Machine-learning estimates, not calculations

With ML-hybrid DFT (HSE06), we obtain for interstitial Mn next to interstitial Si in beta-Si3N4 (space group P63/m) a complex binding energy for Mn_{i}•• + Si_{i}•• → (Mn_{i}–Si_{i})•••• (energy released on pairing) of -1.97 eV.

With ML-predicted hybrid DFT (HSE06), we obtain for Pt on Si's site next to interstitial Co in diamond cubic Si (space group Fd-3m) a complex binding energy for neutral pair from neutral constituents (energy released on pairing) of 1.24 eV.

With surrogate hybrid DFT (HSE06), we obtain for a pair made of interstitial C and Si-site In (C_{i}–In_{Si}) in 4H-silicon carbide a complex binding energy for In_{Si}′ + C_{i}• → (In_{Si}–C_{i})× (energy released on pairing) of 0.82 eV.

Calculations on a pair made of the vanadium interstitial and Hf-site Si in o-hafnium oxide (space group Pca21) with ML-predicted hybrid DFT (HSE06) (remark: shallow levels aren't counted) yield a (0/-1) thermodynamic transition level above the valence band edge of 4.63 eV.

With ML-estimated hybrid DFT (HSE06), we obtain for a pair made of Al-site Sn and Al-site Sn (Sn_{Al}–Sn_{Al}) in α-alumina (space group R-3c) a complex binding energy for Sn_{Al}• + Sn_{Al}• → (Sn_{Al}–Sn_{Al})•• (energy released on pairing) of -0.47 eV.

With ML-predicted hybrid DFT (HSE06), we obtain for Ga on Zn's site next to interstitial Fe in InGaZnO4 (space group P2/m) (an ordered alloy) a complex binding energy for Ga_{Zn}• + Fe_{i}• → (Ga_{Zn}–Fe_{i})•• (energy released on pairing) of -0.5 eV.

Calculations on a pair made of the Fe interstitial and a W-site vacancy (Fe_{i}–V_{W}) in 2H-tungsten disulfide (space group P63/mmc) with surrogate hybrid DFT (HSE06) (remark: shallow levels aren't counted) yield a (-1/-2) thermodynamic transition level above the valence band edge of 1.49 eV.

Calculations on P_{i} migration in bixbyite yttrium oxide (singly negative) with ML-predicted hybrid DFT (HSE06) yield a migration barrier of 1.35 eV.